# Learned estimates of DFT results

ML-DFT-r2SCAN gives a dilute Pt solute in Hf (space group P63/mmc) a heat of solution from its element of -0.97 eV. ML-DFT-r2SCAN predicts that B at infinite dilution in Zr (space group P6₃/mmc) has a heat of solution from its element of 0.12 eV.